Estimates, from a fitted model

Columns: ML-estimated band gap [electronvolts]; ML-estimated formation enthalpy [eV/atom]; ML-estimated Debye temperature [kelvins]; ML-estimated total thermal conductivity [W/(m K)]; ML-estimated melting temperature [K]
Zn₀.₇₆Ga₂Mn₀.₂₄Se₄: 2.4 -0.80 250 2.61 1315
Hg₀.₉₅Zn₀.₀₅S: 1.3 -0.29 150 0.83 962
Fe1.85Be0.5412Mg0.1188Cd0.44SnS4.1: 1.0 -0.65 290 1.19 1214
Ba0.75Sr0.25B2H14N2: 6.2 -0.35 320 1.77 558
Ba2.85Cd0.15Cu2Cl2O4: 1.8 -2.19 280 2.00 1442
NdLa0.5B1.5H3O6: 6.2 -2.54 440 1.99 1231
HoNi₀.₂₇₆Pd₀.₆₄₄Sb: 0.15 -1.12 280 2.00 1705
K₁.₈₈Rb₀.₁₂CaNb₂O₇: 3.6 -2.88 450 1.72 1623
BiNaSeS: 0.8 -0.75 220 0.79 1089
Zn₀.₇₅Pb₀.₂₅O [Fm3̄m, cubic]: 2.7 -1.52 310 2.46 1385
As₂CuO₆: 2.7 -1.29 500 9.4 1231
Sr2Zn2SO7: 5.1 -2.42 380 1.72 1555
Li₂ZnSnS₃.₇₅O₀.₂₅: 2.8 -1.09 320 3.21 1194
CuGe3P3 [Pmc21]: 1.2 -0.13 380 4.14 921
Ni₀.₉₉Nb₀.₀₁O: 3.8 -1.27 590 23.5 2199
Sn₂Rb₄BBr₁₅: 2.6 -1.28 110 0.396 611